# Neural-network predictions for real and hypothetical materials (not simulated directly)

According to ML-DFT-HSE06, Mg$_{7}$ZrO$_{9}$ (I4/mcm, tetragonal) has a formation energy from the elements of -2.9 eV per atom. According to ML-DFT-HSE06, SrY$_{2}$Se$_{4}$ (Imma, orthorhombic) has an estimated energy band gap of 2.1 eV. According to ML-r2SCAN with HSE06 band edges, a missing Hf atom in Sm$_{3}$GdHf$_{3}$O$_{12}$ (Fmmm, orthorhombic) (remark: further charges may be stable; 4f levels left out) has a (+1/0) defect level above the top of the valence band of 1.2 eV. At the ML-DFT-r2SCAN level, a neutral missing Ba atom in BaPd$_{2}$P$_{2}$ (P4/mmm, tetragonal) (Ba-rich limit) shows an E$_{f}$ of 4.2 eV.